Surrogate-model predictions

{"formula": "Fm-3m Au(111) on C2221 Y3TaO7(100)", "xc": "ML-predicted r²SCAN+rVV10", "remark": "this method failed a lab check: work of separation", "work of interfacial separation [J/m^2]": 0.71}
{"formula": "trigonal gallium arsenate (0001) on cubic strontium chloride (111)", "xc": "ML-predicted r²SCAN+rVV10", "work of interfacial separation [J/m^2]": 1.01}
{"formula": "cubic PdCu3(100) on trigonal Ag2BaS2(0001)", "xc": "ML-predicted r²SCAN+rVV10", "remark": "this method failed a lab check: work of separation", "work of interfacial separation [J/m^2]": 1.56}
{"formula": "cubic iridium(111) on cubic barium magnesium tungstate (100)", "xc": "ML-predicted r²SCAN+rVV10", "remark": "this method failed a lab check: work of separation", "work of interfacial separation [J/m^2]": 1.44}
{"formula": "rhombohedral Ge4As2Te7(0001) on tetragonal lanthanum oxytelluride (101)", "xc": "ML-predicted r²SCAN+rVV10", "work of interfacial separation [J/m^2]": 0.43}
{"formula": "cubic SrTl(100) on titanium dioxide (100) (P42/mnm)", "xc": "ML-predicted r²SCAN+rVV10", "remark": "this method failed a lab check: work of separation", "work of interfacial separation [J/m^2]": 1.71}
{"formula": "hexagonal tantalum disulfide (0001) on cubic rubidium oxide (111)", "xc": "ML-predicted r²SCAN+rVV10", "remark": "this method failed a lab check: work of separation", "work of interfacial separation [J/m^2]": 0.7}
{"formula": "trigonal MgAl2C2(0001) on rhombohedral strontium nitride bromide (0001)", "xc": "ML-predicted r²SCAN+rVV10", "work of interfacial separation [J/m^2]": 0.28}
{"formula": "stannite-type Cu2CdGeTe4(001) on tetragonal Sr3Ti2O7(001)", "xc": "ML-predicted r²SCAN+rVV10", "work of interfacial separation [J/m^2]": 0.58}
{"formula": "hexagonal copper(II) sulfide (0001) on orthorhombic TlAgTe(001)", "xc": "ML-predicted r²SCAN+rVV10", "remark": "this method failed a lab check: work of separation", "work of interfacial separation [J/m^2]": 0.82}
{"formula": "tetragonal strontium hydride chloride (001) on tetragonal thorium oxysulfide (001)", "xc": "ML-predicted r²SCAN+rVV10", "work of interfacial separation [J/m^2]": 0.81}
{"formula": "R-3c Ni3C(11-23) on P6/mmm YSi2(11-20)", "xc": "ML-predicted r²SCAN+rVV10", "work of interfacial separation [J/m^2]": 3.23}
{"formula": "Pm-3m CuAu3(100) on Pnma Sr3SiO(100)", "xc": "ML-predicted r²SCAN+rVV10", "remark": "this method failed a lab check: work of separation", "work of interfacial separation [J/m^2]": 2.22}
{"formula": "tetragonal Sr2Nb5O9(001) on orthorhombic Cs2Se3(010)", "xc": "ML-predicted r²SCAN+rVV10", "remark": "this method failed a lab check: work of separation", "work of interfacial separation [J/m^2]": 0.79}
{"formula": "lithium(110)/B-terminated zirconium diboride (0001) (aluminium diboride type)", "xc": "ML-predicted r²SCAN+rVV10", "remark": "this method has passed no lab check, and failed one on pairs that react", "work of separation (WoS) [J/m^2]": 4.38}
{"formula": "Ni(001) on TiSi2(001) (C54 structure)", "xc": "ML-predicted r²SCAN+rVV10", "remark": "this method has passed no lab check, and failed one on pairs that react", "work of separation (WoS) [J/m^2]": 5.1}
{"formula": "Pb(111) on TiSi-ended Ti5Si3(0001) (Mn5Si3 structure)", "xc": "ML-predicted r²SCAN+rVV10", "remark": "this method has passed no lab check, and failed one on pairs that react", "work of separation (WoS) [J/m^2]": 1.43}
{"formula": "Fd-3m Pd13Te3(100) on Pm-3m CoAl(100)", "xc": "ML-predicted r²SCAN+rVV10", "work of interfacial separation [J/m^2]": 4.27}
{"formula": "cubic barium zirconate (110) on cubic cadmium fluoride (110)", "xc": "ML-predicted r²SCAN+rVV10", "work of interfacial separation [J/m^2]": 1.64}
{"formula": "P-62m TaN(10-10) on R-3m CaCN2(11-20)", "xc": "ML-predicted r²SCAN+rVV10", "remark": "this method failed a lab check: work of separation", "work of interfacial separation [J/m^2]": 1.62}
{"formula": "trigonal silicon ditelluride (0001) on trigonal gallium arsenate (0001)", "xc": "ML-predicted r²SCAN+rVV10", "remark": "this method failed a lab check: work of separation", "work of interfacial separation [J/m^2]": 0.4}
{"formula": "A15 tungsten(110) on cubic sodium bromide (110)", "xc": "ML-predicted r²SCAN+rVV10", "remark": "this method failed a lab check: work of separation", "work of interfacial separation [J/m^2]": 0.72}
{"formula": "B2 NdHg(110) on body-centered cubic tungsten(110)", "xc": "ML-predicted r²SCAN+rVV10", "work of interfacial separation [J/m^2]": 2.99}
{"formula": "zirconium(0001)/sodium fluoride (001) (rock salt type)", "xc": "ML-predicted r²SCAN+rVV10", "remark": "this method failed a lab check: a work of adhesion's change between two substrates", "work of separation (WoS) [J/m^2]": 0.59}
{"formula": "cubic LiZn(100) on C49 zirconium disilicide (010)", "xc": "ML-predicted r²SCAN+rVV10", "work of interfacial separation [J/m^2]": 2.32}
{"formula": "Cmcm NiB(010) on I-4 ZnGa2Te4(001)", "xc": "ML-predicted r²SCAN+rVV10", "remark": "this method failed a lab check: work of separation", "work of interfacial separation [J/m^2]": 1.28}
{"formula": "full-Heusler Co2FeSi(110) on rhombohedral BiAlO3(11-20)", "xc": "ML-predicted r²SCAN+rVV10", "remark": "this method failed a lab check: work of separation", "work of interfacial separation [J/m^2]": 2.07}
{"formula": "I4/mcm Zr2Si(211) on P-62m TaN(10-11)", "xc": "ML-predicted r²SCAN+rVV10", "work of interfacial separation [J/m^2]": 3.9}
{"formula": "P-AuBr(001) on rhombohedral cesium oxide (10-14)", "xc": "ML-predicted r²SCAN+rVV10", "work of interfacial separation [J/m^2]": 0.56}
{"formula": "fcc copper(100) on MgCu2-type ScNi2(100)", "xc": "ML-predicted r²SCAN+rVV10", "work of interfacial separation [J/m^2]": 3.81}
{"formula": "orthorhombic molybdenum digermanide (101) on rhombohedral Sb2TeSe2(0001)", "xc": "ML-predicted r²SCAN+rVV10", "remark": "this method failed a lab check: work of separation", "work of interfacial separation [J/m^2]": 0.84}
{"formula": "hexagonal ruthenium(10-11) on rhombohedral antimony(0001)", "xc": "ML-predicted r²SCAN+rVV10", "work of interfacial separation [J/m^2]": 2.62}